Machine-learning estimates, not calculations

formula	theory	remark	interface separation energy [J/m²]
cubic CoAl(110) grown on orthorhombic perovskite YScO₃(100)	ML-r2SCAN+rVV10	this method failed a lab check: work of separation	1.4
P6/mmm LaGa2(10-12) on Pm-3m Ti3AlC(110)	ML-r2SCAN+rVV10	-	3